Machine-learning estimates, not calculations

Q: What does ML-predicted r2SCAN meta-GGA give for interstitial Co (Co_i) diffusion in hexagonal SiC (silicon carbide) [P63mc] (4H, doubly positive)?
A: The migration barrier is 2.32 eV.

Q: What does surrogate HSE06 hybrid DFT give for a defect pair of Ta incorporated on the Hf sublattice and P incorporated on the O sublattice in ferroelectric orthorhombic hafnium oxide (remark: shallow levels aren't counted)?
A: The ε(3-/2-) − E_v is 5.42 eV.

Q: What does ML-HSE06 hybrid DFT give for a defect pair of Ti incorporated on the Al sublattice and Mg incorporated on the Al sublattice in theta-alumina?
A: The binding energy for Mg_Al′ + Ti_Al• -> (Mg_Al-Ti_Al)× (positive means attraction) is 0.67 eV.